formula & method & remark & effective work function [eV] \\
\hline
film of crystalline Ti3HfN4 on a-Al2O3 & ML-r2SCAN meta-GGA & a learned potential made the glass; this method failed a lab check & 3.27 \\
film of Cr3Rh on a-Al2O3 & ML-r2SCAN meta-GGA & a learned potential made the glass; this method failed a lab check & 4.30 \\
film of IrRu on a-HfSiO4 & ML-r2SCAN meta-GGA & a learned potential made the glass; this method failed a lab check & 4.79 \\
film of TlIn on a-ZrO2 & ML-r2SCAN meta-GGA & a learned potential made the glass; this method failed a lab check & 3.93 \\
film of crystalline VWN2 on a-Al2O3 & ML-r2SCAN meta-GGA & a learned potential made the glass; this method failed a lab check & 3.79 \\
film of crystalline Mo3WN4 on a-ZrO2 & ML-r2SCAN meta-GGA & a learned potential made the glass; this method failed a lab check & 3.99 \\
film of crystalline Cd3TiC4 on a-ZrO2, with 4.5 interfacial O atoms per nm² & ML-r2SCAN meta-GGA & a learned potential made the glass; this method failed a lab check & 3.96 \\
PtLa on amorphous Al2O3 & ML-r2SCAN meta-GGA & a learned potential made the glass; this method failed a lab check & 3.39 \\